amorphous SiO₂/HfO₂ gate stack with 50% B–50% Mo oxide dipole layer
functional: ML-r2SCAN
remark: a learned potential made the glass; this method failed a lab check; the HfO2 is largely crystalline
change in threshold voltage: -0.224 V

YTa₇O₁₉ (Cmme)
functional: ML-r2SCANh
remark: without LO-TO splitting
ω_max(Γ): 981 cm⁻¹

a-As₃₄Sb₆S₆₀
functional: an ML model of a learned potential
mass per unit volume: 3.12 g/cc

Re (0001) coating on Ti-ended CaTiO₃ (010)
functional: ML-r2SCAN+rVV10
remark: this method failed a lab check
ideal work of separation: 1.82 J m-2